Machine-learning estimates, not calculations

* P6/mmm LaZn5(0001) on Fm-3m DyH2(110): surrogate r²SCAN+rVV10 W$_{sep}$ 1.67 J/m2
* chalcopyrite AgGaTe$_2$(103) deposited on cubic GaN(110): surrogate r²SCAN+rVV10 W$_{sep}$ 0.78 J/m2